Estimates from a network trained on simulations:

Cu2 Ge2 Ni1 (I4/mmm) was studied in ML-r²SCAN (remark: without LO-TO splitting), where its top zone-centre optical mode equals 263 cm^-1.

Within ML-r²SCAN with HSE06's shift, amorphous La54Al30Ta16 oxide (remark: a learned potential made the glass; this method failed a lab check) is found to have a predicted E<sub>g</sub> (Tauc) of 5.32 eV.

Within ML-r²SCAN, Ga2Si3RuAu2O14 (Cmmm) is found to have a modulus of rigidity of 84 GPa.

Within ML-r²SCAN+rVV10, a-Ta<sub>0.49</sub>Hf<sub>0.29</sub>La<sub>0.22</sub>O<sub>2.135</sub> (remark: a learned potential made the glass) is found to have a formation energy E<sub>f</sub> of -3.41 eV per atom.

An O-site vacancy in orthorhombic inverse perovskite Ca<sub>3</sub>SiO (Pnma) was studied in ML-HSE (remark: further charges may be stable), where its (+/0) charge transition level above the VBM equals 0.20 eV.

the (1 0 0) In8 Pd51 V5 surface (I4mm) was studied in ML-r²SCAN, where its electron work function equals 4.67 eV.

the Ge(001)–RhPb<sub>2</sub> interface was studied in ML-r²SCAN, where its interfacial energy equals 0.47 J m⁻².

Within ML-DD-RSH-CAM, an O-site vacancy in Ba1 O24 P6 Zr4 (R-3) (remark: further charges may be stable) is found to have a (0/-) charge transition level above the VBM of 7.60 eV.

The (0001) surface of Sr4Cu2Sc2O9 (R3) was studied in ML-r²SCAN, where its surface energy σ equals 1.06 J m⁻².

the (11-20) Be15 O16 Zn1 surface (R3m) was studied in ML-r²SCAN, where its surface energy σ equals 1.47 J m⁻².

Within an ML model of a dielectric-dependent hybrid with spin–orbit coupling, the SrHf<sub>0.75</sub>Sn<sub>0.25</sub>O<sub>3</sub>–SrTiO<sub>3</sub> heterointerface, (001) orientation, at the in-plane lattice constant of PbZrO<sub>3</sub> (remark: this method failed a lab check) is found to have a band offset CBM(SrTiO<sub>3</sub>) − CBM(SrHf<sub>0.75</sub>Sn<sub>0.25</sub>O<sub>3</sub>) of -2.42 eV.

Within ML-r²SCAN+rVV10, In1 S5 Ta1 Tl2 (Cc) is found to have a predicted band gap E<sub>g</sub> of 1.20 eV.

Within ML-r²SCAN+rVV10, the (10-14) Bi1 Gd1 Te3 surface (R3m) is found to have a valence band maximum below the vacuum level of 5.10 eV.

Within ML-r²SCAN, molybdenum containing dissolved tin at 750 kelvin is found to have a Gibbs energy of GB segregation of -0.90 eV.

Within ML-r²SCAN+rVV10 with HSE06 band edges, Sb-site O in ordered GaSb<sub>0.25</sub>As<sub>0.75</sub> (P-43m) (under the most favorable growth conditions for the defect) (remark: further charges may be stable) is found to have an E<sub>form</sub> (E<sub>F</sub> at midgap) of 2.08 eV.

Within ML-r²SCAN, the (30-4) surface of NbCrSi (P21) is found to have a surface energy σ of 2.40 J m⁻².

Within ML-r²SCAN, Ge and Ru on each other's sites in Ge2Ru5Y4 (P2/c) (charge: 0) is found to have a close anti-site pair energy of 1.08 eV.

Within ML-r²SCAN+rVV10, an Ag(110) contact to 1L-Bi<sub>2</sub>Se<sub>3</sub> is found to have a work of separation without relaxation of 0.84 J m⁻².

Within ML-HSE, the (1 1 1) O5 P2 surface (C2/c) (from the bulk band edges) is found to have a valence band maximum below the vacuum level of 9.76 eV.

the AlN(0001)–YCo<sub>2</sub> interface was studied in ML-r²SCAN, where its interfacial energy equals 1.61 J m⁻².

Within ML-HSE, Ca3Yb2Si3O12 (Ia-3d) is found to have an optical dielectric constant of 3.01.

Within ML-r²SCAN+U, the (103) surface of Ba5Ra2Fe4WO16 (Pca21) (from the bulk band edges) is found to have a valence band maximum below the vacuum level of 4.26 eV.

Within ML-HSE06 with spin–orbit coupling, the Si<sub>0.25</sub>Ge<sub>0.75</sub>–Si<sub>0.3125</sub>Ge<sub>0.6875</sub> heterointerface, (001) orientation, at the in-plane lattice constant of Si<sub>0.25</sub>Ge<sub>0.75</sub> (remark: this method failed a lab check) is found to have a band offset CBM(Si<sub>0.3125</sub>Ge<sub>0.6875</sub>) − CBM(Si<sub>0.25</sub>Ge<sub>0.75</sub>) of -0.07 eV.

Ag vacancy (V<sub>Ag</sub>) diffusion in Ag7 Ca2 Zn1 (P-4m2) (path: the easiest) was studied in ML-r²SCAN on a learned potential's paths, where its migration energy barrier equals 0.29 eV.